# Properties predicted by machine learning

| Formula | Space group | Case | Theory | Remark | Result |
|---|---|---|---|---|---|
| CdSiN2 | I-42d | - | ML-r²SCAN | - | electronic dielectric constant 5.40 |
| LiAlSeS | Cc | at a temperature of 300 K | ML-r2SCAN+rVV10 | - | isotopically pure κph 11.2 W m-1 K-1 |
| Ca₆Zn₁₆S | Im-3m | vacancy-mediated Zn self-diffusion, path: the easiest | ML-r2SCAN on a learned potential's paths | - | activation energy for migration 0.44 eV |
| Si–Sb–Se–S glass (5 at.% Si, 28 at.% Sb, 15 at.% Se and 52 at.% S) | - | - | ML-r²SCAN | a learned potential made the glass | zero-frequency dielectric constant 16.7 |
| Ti20Al5As9N6 | P4/mbm | - | ML-GGA-PBEsol | - | electron-phonon resistivity at 300 K 97 uOhm cm |
| KCl(110) with a Sn(100) overlayer | - | - | ML-r2SCAN+rVV10 | this method failed a lab check | interfacial work of separation 0.26 J/m² |
| Be8Te7Se | F-43m | Se migration by the interstitial mechanism, path: the easiest | ML-r2SCAN+rVV10 on a learned potential's paths | - | activation energy for migration 0.56 eV |
| (010)-oriented Tl₂HfO₃ surface | Pnma | - | ML-r²SCAN | - | surface energy σ 0.19 J/m² |
| Zn2GaVN4 | Pbca | Ge on N's site | an ML model of the study of a defect (r2SCAN, against HSE06's band edges) | further charges may be stable | formation energy of the defect with the Fermi level at mid-gap, under growth conditions that favour it 4.31 eV |
| film of CdO(100) on Nd₂O₂Te(102) | - | - | ML-r2SCAN+rVV10 with HSE06 band edges | 4f levels left out | valence band offset of the film with respect to the substrate -1.61 eV |
| Rb₂HfTe₃O₁₂ | R-3m | - | ML-HSE06 | - | estimated band gap 3.58 eV |
| Si₀.₄₈B₀.₃₁P₀.₂₁Ox glass | - | - | ML-r2SCAN+rVV10 | a learned potential made the glass | elastic modulus 49.1 GPa |